## orthorhombic perovskite LaCrO₃(100) grown on tetragonal MgF₂(110)
ML-r2SCAN+rVV10 with HSE06 band edges results
valence band step from MgF₂ to LaCrO₃: 4.0 eV

## Pnma SrHfO3(001) on Amm2 BaTiO3(010)
ML-r2SCAN+rVV10 with HSE06 band edges results
valence band step from BaTiO₃ to SrHfO₃: -0.2 eV

## orthorhombic Pb₂OClF(010) grown on B1 MgO(100)
ML-r2SCAN+rVV10 with HSE06 band edges results
valence band step from MgO to Pb₂OClF: -1.0 eV

## P42/mnm ZnF2(110) on Fm-3m Li2O(111)
ML-r2SCAN+rVV10 with HSE06 band edges results
valence band step from Li₂O to ZnF₂: -4.1 eV

## trigonal BaMg₂Sb₂(101̄1) grown on hexagonal ZnO(112̄0), fit 2
ML-r2SCAN+rVV10 with HSE06 band edges results
valence band step from ZnO to BaMg₂Sb₂: 2.4 eV

## cubic GeTe(110) grown on monoclinic Ga₂O₃(100)
ML-r2SCAN+rVV10 with HSE06 band edges results
valence band step from Ga₂O₃ to GeTe: 3.3 eV

## orthorhombic SrSnO₃(001) grown on rhombohedral Bi₂Te₃(0001)
ML-r2SCAN+rVV10 with HSE06 band edges results
valence band step from Bi₂Te₃ to SrSnO₃: -2.1 eV

## cubic SiGe(110) grown on trigonal Si₃N₄(101̄0)
ML-r2SCAN+rVV10 with HSE06 band edges results
valence band step from Si₃N₄ to SiGe: 2.2 eV

## P21/m ZrS3(001) on R-3c InF3(10-14)
ML-r2SCAN+rVV10 with HSE06 band edges results
valence band step from InF₃ to ZrS₃: 3.9 eV

## orthorhombic LaScO₃(100) grown on cubic Xe(110)
ML-r2SCAN+rVV10 with HSE06 band edges results
valence band step from Xe to LaScO₃: 1.7 eV

## Fm-3m LiCl(100) on P42/mnm SnO2(101), fit 2
ML-r2SCAN+rVV10 with HSE06 band edges results
valence band step from SnO₂ to LiCl: 0.2 eV

## R-3m LaCuO2(01-12) on I-42d CuInSe2(110), fit 2
ML-r2SCAN+rVV10 with HSE06 band edges results
valence band step from CuInSe₂ to LaCuO₂: -1.2 eV

## orthorhombic Y₃TaO₇(010) grown on tetragonal SnO₂(101), fit 2
ML-r2SCAN+rVV10 with HSE06 band edges results
valence band step from SnO₂ to Y₃TaO₇: 1.3 eV

## tetragonal AgAlS₂(103) grown on tetragonal Ag₂BaGeS₄(001)
ML-r2SCAN+rVV10 with HSE06 band edges results
valence band step from Ag₂BaGeS₄ to AgAlS₂: -0.9 eV

## trigonal ZrSe₂(0001) grown on zircon-type CaCrO₄(100)
ML-r2SCAN+rVV10 with HSE06 band edges results
valence band step from CaCrO₄ to ZrSe₂: 2.5 eV

## cubic CdSe(100) grown on half-Heusler YNiSb(110), fit 2
ML-r2SCAN+rVV10 with HSE06 band edges results
valence band step from YNiSb to CdSe: -1.3 eV

## Fm-3m GeTe(100) on F-43m YPtSb(110)
ML-r2SCAN+rVV10 with HSE06 band edges results
valence band step from YPtSb to GeTe: -0.3 eV

## SiC(100) (F4̄3m) grown on cubic AlP(110)
ML-r2SCAN+rVV10 with HSE06 band edges results
valence band step from AlP to SiC: -0.3 eV

## rhombohedral RbLaS₂(101̄4) grown on cubic InP(100)
ML-r2SCAN+rVV10 with HSE06 band edges results
valence band step from InP to RbLaS₂: -1.4 eV

## orthorhombic Bi₂TeO₆(010) grown on orthorhombic Sb₂Se₃(101), fit 2
ML-r2SCAN+rVV10 with HSE06 band edges results
valence band step from Sb₂Se₃ to Bi₂TeO₆: -2.0 eV

## orthorhombic Y₃TaO₇(110) grown on rhombohedral CsICl₂(011̄2)
ML-r2SCAN+rVV10 with HSE06 band edges results
valence band step from CsICl₂ to Y₃TaO₇: -0.6 eV

## B2 TlCl(100) grown on tetragonal SrO₂(001)
ML-r2SCAN+rVV10 with HSE06 band edges results
valence band step from SrO₂ to TlCl: 1.0 eV

## hexagonal GaN(0001)A grown on trigonal CaZn₂P₂(0001)
ML-r2SCAN+rVV10 with HSE06 band edges results
valence band step from CaZn₂P₂ to GaN: -1.7 eV

## hexagonal MoTe₂(0001) grown on trigonal GeO₂(011̄1), fit 2
ML-r2SCAN+rVV10 with HSE06 band edges results
valence band step from GeO₂ to MoTe₂: 3.7 eV